Surrogate-model predictions for materials that may not exist

Ta$_6$PdC$_5$(21-30) surface in P6$_3$/mmc, hexagonal; ML-r²SCAN; workfunction 3.8 eV
K$_2$LiGaF$_6$(100) surface in Fm-3m, cubic; ML-r²SCAN; surface energy σ 0.5 J m-2
Zn$_2$Si$_2$AsP$_3$(101) surface in C2, monoclinic; ML-r²SCAN; surface energy σ 1.0 J m-2
MgIrO3 in P6322, (11-20) surface; ML-r²SCAN; workfunction 5.4 eV